| crystal | space group | functional | result |
|---|---|---|---|
| Ge5AlP | P4/mmm | ML-DFT-r2SCAN | absorptive part ε_2 of the complex permittivity for 633 nm light 17.3 |
| Y2AgFe3Al4 | P-4m2 | ML-DFT-r2SCAN | elastic constant C66 44.6 GPa |
| C2H8B2F6ZnNO | Cmcm | ML-r²SCAN+rVV10 | predicted dE_g^dir/d ln V -2.54 eV |
| SrCa4ZnCo2P4Ru2 | I-4m2 | ML-DFT-r2SCAN | cohesive energy E_c 4.14 eV/atom |
| TaNbW2 | Immm | ML-DFT-r2SCAN | imaginary part of the dielectric constant due to interband transitions at 2 eV 20.3 |
| LaYGa | I4mm | ML-DFT-r2SCAN | reflectance at 450 nm 57.0 % |
| Ge3PAs2 | Fmm2 | ML-r²SCAN+rVV10 | imaginary part of the dielectric constant due to interband transitions at 0.75 eV 4.26 |
| CaLaPt4 | F-43m | ML-DFT-r2SCAN | imaginary part of the dielectric constant due to interband transitions at 1 eV 33.5 |